crystal, theory, remark, work of separation [J/m²]
manganese telluride (11-20) on top of Nb3Se4(10-10), ML-r2SCAN+rVV10, this method failed a lab check, 0.94
SrHg(111) on top of BeO2H2(011), ML-r2SCAN+rVV10, this method failed a lab check, 0.59
YCu5(10-10) on top of tantalum pentoxide (100), ML-r2SCAN+rVV10, this method failed a lab check, 1.94
CuAl(001) on top of tin selenide (010) (Cmcm), ML-r2SCAN+rVV10, this method failed a lab check, 1.11
praseodymium hexaboride (111) on top of rhombohedral indium monoselenide (0001), ML-r2SCAN+rVV10, this method failed a lab check, 0.35
copper germanide (100) on top of antimony telluride (0001), ML-r2SCAN+rVV10, this method failed a lab check, 0.61
Pm-3m YMg(100) on P212121 BaGeO3(001), ML-r2SCAN+rVV10, this method failed a lab check, 1.18
Fm-3m NaH(100) on P42/mnm GeO2(100), ML-r2SCAN+rVV10, this method failed a lab check, 0.33
Li2PdO2(001) on top of DyNiSb(100), ML-r2SCAN+rVV10, this method failed a lab check, 1.44
LaAsTe(101) on top of RuAl2(101), ML-r2SCAN+rVV10, this method failed a lab check, 1.37
"titanium nitride (100) on top of indium(101), lattice match 4", ML-r2SCAN+rVV10, this method failed a lab check, 0.93
palladium(100) on top of Bi2Al4O9(010), ML-r2SCAN+rVV10, this method failed a lab check, 0.81